Neither calculated nor measured, every value below is a machine-learned model's estimate of what the named method would find. Some random noise has been added.

For the nearest-neighbour pair of an adsorbed titanium atom and gold occupying one Mo site in 1L-MoS$_2$, the ML-predicted HSE06 hybrid DFT neutral complex binding energy is 5.40 eV.
Checked the ML-predicted HSE06 hybrid DFT binding energy of the complex for neutral pair from neutral constituents (energy cost of separating the pair) for a Pd interstitial defect next to a substitutional Ca impurity (Pd_i–Ca_Ge) in diamond-cubic germanium (No. 227) and got 2.0 eV.
Going by ML-predicted r2SCAN meta-GGA, the energy of segregation (dopant at the optimal interface site minus dopant in the semiconductor) for the zinc interstitial at the Ag/Ge(100) interface (remark: an idealized interface) should be -1.62 eV.
For the complex binding energy (neutral defects, > 0 is attractive) for an yttrium–palladium defect pair (Y_Hf–Pd_i) in HZO (HfZrO4) (No. 7, ordered alloy), the ML-predicted HSE06 hybrid DFT value is 4.6 eV.
ML-predicted r2SCAN+rVV10 impurity-modified work of separation for an interface holding 0.62 ML of chlorine between Li(110) and Ta$_2$C(0001) (remark: this method has passed no lab check, and failed one on pairs that react): 1.04 J/m2.
